Rough figures, taken from calculations and perturbed at random

bixbyite In₂O₃, fluorine interstitial defect by approximate DFT-HSE06 (remark: F_i(+1) can rearrange into a lower defect; F_i can rearrange into a lower defect) => E_CBM - E(+1/0) 2.12 eV
monoclinic ZrO2 in P21/c, vacancy of O next to interstitial H by approximate DFT-HSE06 (remark: the atom fills the vacancy) => E_CBM - E(+1/0) -0.19 eV
HfZrO4 in Pc, C on O's site next to Mg on Hf's site, an ordered alloy by approximate DFT-HSE06 => E_CBM - E(-1/-2) 2.03 eV
cubic Sc₂O₃ in Ia3̄, No. 206, zirconium-on-scandium substitution complexed with a fluorine-on-oxygen substitution by approximate DFT-HSE06 => E_CBM - E(0/-1) 0.29 eV
A-La₂O₃, nitrogen-on-oxygen substitution complexed with a hafnium-on-lanthanum substitution by approximate DFT-HSE06 => E_CBM - E(+3/0) 2.89 eV
wurtzite AlN in P6₃mc, No. 186, missing nitrogen atom complexed with an oxygen-on-nitrogen substitution by approximate DFT-HSE06 => E_CBM - E(-1/-2) 0.27 eV
2H-MoS2 in P63/mmc, N on S's site next to Ti on Mo's site by approximate DFT-HSE06 (remark: N_S–Ti_Mo(-3) may not be converged; at or just beyond a band edge in HSE06) => E_CBM - E(-2/-3) -0.06 eV
alpha-quartz SiO₂, hydrogen interstitial defect complexed with a phosphorus-on-silicon substitution by approximate DFT-HSE06 (remark: the host may rearrange around P_Si–H_i(-2)) => E_CBM - E(0/-2) 0.81 eV